Learned estimates of DFT results:

## InAgBr4 (P-42c, No. 112)
ML-r2SCAN+rVV10 results
valence-band hole effective mass: 2.62 m_0

## (310) Au4Pd5W surface (P4/mbm, No. 127)
ML-DFT (r2SCAN) results
specific surface energy: 1.48 J/m2

## amorphous Zr66Nb34 alloy
ML-DFT (r2SCAN) results
remark: a learned potential made the glass
density (d): 7.08 g/cc

## β-Al1.25In0.5Ga0.25O3/β-Al1.25In0.25Ga0.5O3 interface, (010) orientation, at the in-plane lattice constant of β-Ga2O3
an ML model of a dielectric-dependent hybrid + spin-orbit coupling results
remark: this method failed a lab check
hole barrier from β-Al1.25In0.5Ga0.25O3 into β-Al1.25In0.25Ga0.5O3: -0.01 eV

## KAuI4 (P21/c), neutral I vacancy, I-rich
ML-r2SCAN+rVV10 results
formation enthalpy: 0.92 eV

## Fe(110)–Sb2Te3 monolayer interface
ML-r2SCAN+rVV10 results
unrelaxed work of adhesion: 2.26 J/m2

## amorphous Sb8Se72Te20
ML-r2SCAN+rVV10 results
remark: a learned potential made the glass
density (d): 4.82 g/cc

## Mn (manganese) (I-43m, No. 217), isolated La impurity
ML-DFT (r2SCAN) results
enthalpy of solution from the pure element: 1.44 eV